Pm-3m KTaO3(110) on R-3c Al2O3(01-12) by ML-r2SCAN+rVV10 (remark: this method failed a lab check) => work of interfacial separation 1.4 J/m2
film of Ag2F (01-11) on InP (111)B by ML-r2SCAN+rVV10 (remark: this method failed a lab check) => work of interfacial separation 1.3 J/m2
Cmcm CaAg(010) on C2/c Bi2Ti4O11(201) by ML-r2SCAN+rVV10 (remark: this method failed a lab check) => work of interfacial separation 2.0 J/m2
film of Ta2C (0001) on cubic ZrO2 (111) by ML-r2SCAN+rVV10 (remark: this method failed a lab check) => work of interfacial separation 2.2 J/m2
film of CdTe (100) on Si (100) by ML-r2SCAN+rVV10 (remark: this method failed a lab check) => work of interfacial separation 1.3 J/m2
P63/mmc Ti(0001) on P-4m2 AlInP2(001) [zincblende (100)], fit 3 by ML-r2SCAN+rVV10 (remark: this method failed a lab check) => work of interfacial separation 2.9 J/m2
film of LaSn3 (100) on NaF (100), fit 2 by ML-r2SCAN+rVV10 (remark: this method failed a lab check) => work of interfacial separation 0.4 J/m2
P63/mmc Cr2AlC(0001) on R-3c AlF3(0001) by ML-r2SCAN+rVV10 (remark: this method failed a lab check) => work of interfacial separation 1.6 J/m2
film of MgO (100) on tetragonal ZrO2 (001), fit 2 by ML-r2SCAN+rVV10 (remark: this method failed a lab check) => work of interfacial separation 0.8 J/m2
P6/mmm SrPd5(0001) on R-3c Al2O3(0001) by ML-r2SCAN+rVV10 (remark: this method failed a lab check) => work of interfacial separation 1.8 J/m2
film of ZrS3 (001) on AlF3 (01-12) by ML-r2SCAN+rVV10 (remark: this method failed a lab check) => work of interfacial separation 0.2 J/m2
film of ZrW2 (100) on BaI2 (100) by ML-r2SCAN+rVV10 (remark: this method failed a lab check) => work of interfacial separation 1.1 J/m2